Machine-learning estimates, not calculations

{"compound": "bixbyite In2O3", "system": "Si on the In sublattice directly beside Be occupying one In site", "method": "estimated HSE06", "remark": "shallow levels aren't counted", "location of ε(+1/0) above the valence band edge [eV]": 1.22}
{"compound": "monoclinic HfO2", "space_group": "P21/c", "system": "K_Hf substitution beside Al substituting for Hf", "method": "ML-HSE06", "remark": "shallow levels aren't counted", "-3/-4 charge-state transition energy above the VBM [eV]": 2.5}
{"compound": "4H-SiC", "space_group": "P63mc", "system": "nearest-neighbour pair of substitutional Ti on the C site and an interstitial C atom", "method": "ML-HSE06", "remark": "shallow levels aren't counted", "transition level above valence band (0/-1) [eV]": 2.52}
{"compound": "zinc-blende ZnS", "system": "vacancy of S next to interstitial N", "method": "surrogate HSE06", "remark": "shallow levels aren't counted", "+1/-1 ionization level above the VBM [eV]": 2.06}
{"compound": "wurtzite AlN", "space_group": "P63mc", "system": "Ge_Al-Mo_Al complex", "method": "ML-predicted HSE06", "remark": "shallow levels aren't counted", "(+2/+1) level measured from the valence band maximum [eV]": 2.85}
{"compound": "germanium", "system": "vanadium interstitial complexed with a substitutional B atom", "method": "ML-estimated hybrid DFT (HSE06)", "remark": "shallow levels aren't counted", "trap level Et − Ev (+1/0) [eV]": 0.5}
{"compound": "CuAu-type InGaAs2", "system": "Na on In's site next to a vacancy of As, an ordered alloy", "method": "ML-HSE06", "remark": "shallow levels aren't counted", "transition level for +1/-1 relative to the VBM [eV]": 0.08}
{"compound": "beta-Si3N4", "space_group": "P6_3/m", "system": "Ti on the Si site next to an interstitial vanadium atom", "method": "ML-HSE", "remark": "shallow levels aren't counted", "transition level ε(+1/0) measured from the VBM [eV]": 2.93}
{"compound": "quartz-type GeO2", "system": "Al_Ge-La_Ge pair", "method": "ML-estimated HSE06", "remark": "shallow levels aren't counted", "transition level above valence band (0/-1) [eV]": 2.03}
{"compound": "InGaZnO4", "space_group": "P2/m", "system": "1NN complex of an interstitial O atom with As occupying one Ga site, an ordered alloy", "method": "ML-estimated HSE06", "remark": "shallow levels aren't counted", "thermodynamic charge transition level (+2/0) from the valence band [eV]": 1.79}
{"compound": "diamond", "system": "Be on C's site next to interstitial Cl", "method": "ML-estimated HSE06", "remark": "shallow levels aren't counted", "transition level above valence band (0/-1) [eV]": 2.09}
{"compound": "rock-salt MgO", "system": "As on Mg's site next to interstitial H", "method": "ML-predicted HSE06", "remark": "shallow levels aren't counted", "transition level for +4/+3 relative to the VBM [eV]": 1.62}
{"compound": "sapphire (Al2O3)", "system": "one Fe atom in place of a host Al atom as a nearest neighbour of Sc occupying one Al site", "method": "ML-predicted HSE06", "remark": "shallow levels aren't counted", "ε(+1/0) referenced to the valence band edge [eV]": 1.21}
{"compound": "anatase TiO2", "system": "interstitial Li next to interstitial Ni", "method": "ML-predicted HSE06", "remark": "shallow levels aren't counted", "transition level above valence band (+3/+2) [eV]": 2.37}
{"compound": "zircon, ZrSiO4", "system": "nearest-neighbor pair of a beryllium atom at an interstitial site and manganese in place of one silicon atom", "method": "ML-estimated HSE06", "remark": "shallow levels aren't counted", "E(0/-2) − E_VBM [eV]": 5.87}
{"compound": "wurtzite BeO", "system": "Ag on Be's site next to Li on Be's site", "method": "ML-predicted HSE06", "remark": "shallow levels aren't counted", "location of ε(-1/-2) above the valence band edge [eV]": 3.52}
{"compound": "BN", "space_group": "F-43m", "system": "one O atom in an interstitial position as a nearest neighbour of the Sr-on-B substitution", "method": "ML-HSE06", "remark": "shallow levels aren't counted", "transition level for 0/-1 relative to the VBM [eV]": 2}
{"compound": "HfZrO4", "space_group": "Pc", "system": "nearest-neighbour pair of Ta occupying one Zr site and one Y atom in place of a host Zr atom, an ordered alloy", "method": "surrogate HSE06", "remark": "shallow levels aren't counted", "transition level above valence band (0/-1) [eV]": 4.87}
{"compound": "zinc-blende BAs", "system": "single Li atom replacing B as a nearest neighbour of As at an interstitial site", "method": "surrogate HSE06", "remark": "shallow levels aren't counted", "energy of the 0/-1 transition above the valence band top [eV]": 0.63}
{"compound": "fluorite CaF2", "system": "N_F-Ti_Ca complex", "method": "ML-HSE06", "remark": "shallow levels aren't counted", "+3/+2 charge-state transition energy above the VBM [eV]": 1.79}
{"compound": "zinc-blende InP", "space_group": "F-43m", "system": "Na replacing an In atom beside a Ge_In substitution", "method": "ML-HSE06", "remark": "shallow levels aren't counted", "thermodynamic 0/-1 level above the valence band [eV]": 0.18}
{"compound": "diamond cubic Si", "space_group": "Fd-3m", "system": "Co atom at an interstitial site next to a Ni interstitial", "method": "estimated HSE06", "remark": "shallow levels aren't counted", "position of the +1/0 level above the VBM [eV]": 1.02}
{"compound": "SiGe, ordered as zinc blende (the real alloy is random)", "system": "1NN complex of N at a site normally held by Ge with S occupying one Ge site", "method": "ML-estimated HSE06", "remark": "shallow levels aren't counted", "transition level above valence band (+1/0) [eV]": 0.98}
{"compound": "monoclinic ZrO2", "system": "Ni interstitial in the first coordination shell of the Re_Zr substitutional defect", "method": "surrogate HSE06", "remark": "shallow levels aren't counted", "location of ε(0/-1) above the valence band edge [eV]": 4.53}
{"compound": "wurtzite GaN", "space_group": "P63mc", "system": "Hf at a site normally held by Ga with a vacancy left by a missing Ga atom as its nearest neighbour", "method": "ML-estimated HSE06", "remark": "shallow levels aren't counted", "thermodynamic charge transition level (0/-1) from the valence band [eV]": 1.38}
{"compound": "hexagonal La2O3", "system": "nearest-neighbor pair of Y in place of one La atom and a B atom occupying a La site", "method": "ML-predicted HSE06", "remark": "shallow levels aren't counted", "transition level above valence band (+1/0) [eV]": 0.77}
{"compound": "β-Ga2O3", "system": "substitutional Te on the O sublattice beside a Cu_Ga substitution", "method": "ML-HSE06", "remark": "shallow levels aren't counted", "-1/-2 thermodynamic level (from VBM) [eV]": 3.21}
{"compound": "α-quartz SiO2", "system": "Si interstitial immediately neighbouring S at a site normally held by O", "method": "ML-HSE06", "remark": "shallow levels aren't counted", "+2/0 level relative to the VBM [eV]": 4.36}
{"compound": "rhombohedral LaAlO3", "space_group": "R-3c", "system": "complex of I at a site normally held by O and the Al_La substitutional defect at nearest-neighbour separation", "method": "estimated HSE06", "remark": "shallow levels aren't counted", "ε(0/-1) above the valence band maximum [eV]": 5.26}
{"compound": "zinc-blende ZnTe", "system": "C on Zn's site next to Ca on Zn's site", "method": "ML-predicted HSE06", "remark": "shallow levels aren't counted", "+2/0 level relative to the VBM [eV]": 0.79}
{"compound": "zinc-blende GaP", "system": "interstitial H next to interstitial Na", "method": "estimated HSE06", "remark": "shallow levels aren't counted", "(+2/0) level measured from the valence band maximum [eV]": 0.74}
{"compound": "zircon-type HfSiO4", "system": "nearest-neighbor pair of substitutional Nb on the Hf sublattice and C substituting for O", "method": "ML-HSE06", "remark": "shallow levels aren't counted", "ε(+1/0) − E_V [eV]": 2.81}